* β-Al$_{1.25}$Y$_{0.25}$Ga$_{0.5}$O$_3$/β-Al$_{1.5}$In$_{0.25}$Ga$_{0.25}$O$_3$ heterostructure, pseudomorphic on β-Al$_{0.5}$Ga$_{1.5}$O$_3$(001): an ML model of a dielectric-dependent hybrid+SOC (remark: this method failed a lab check) band offset VBM(β-Al$_{1.25}$Y$_{0.25}$Ga$_{0.5}$O$_3$) − VBM(β-Al$_{1.5}$In$_{0.25}$Ga$_{0.25}$O$_3$) 0.02 eV
* PbHfO$_3$/Sr$_{0.5}$Pb$_{0.5}$SnO$_3$ heterostructure, pseudomorphic on Sr$_{0.5}$Ca$_{0.5}$SnO$_3$(001): an ML model of a dielectric-dependent hybrid+SOC (remark: this method failed a lab check) band offset VBM(PbHfO$_3$) − VBM(Sr$_{0.5}$Pb$_{0.5}$SnO$_3$) 0.35 eV
* PbZr0.75Sn0.25O3/LaIn0.25Lu0.75O3 on PrScO3(001): an ML model of a dielectric-dependent hybrid+SOC (remark: this method failed a lab check) band offset VBM(PbZr$_{0.75}$Sn$_{0.25}$O$_3$) − VBM(LaIn$_{0.25}$Lu$_{0.75}$O$_3$) 0.23 eV
* NaSbO3/LaAl0.75Y0.25O3 on LaAlO3(001): an ML model of a dielectric-dependent hybrid+SOC (remark: this method failed a lab check) band offset VBM(NaSbO$_3$) − VBM(LaAl$_{0.75}$Y$_{0.25}$O$_3$) -1.05 eV